1. a-Si$_{44}$H$_{32}$Al$_{24}$ (mass density 1.986 g cm⁻³): ML-r2SCAN+rVV10 (remark: a learned potential made the glass; the potential biases the coordination) average CN 4.2
2. Ag2CdGeTe4 (space group I-42m): ML-r²SCAN maximum effective transverse piezoelectric coefficient e$_{31}$,f 0.109 C m⁻²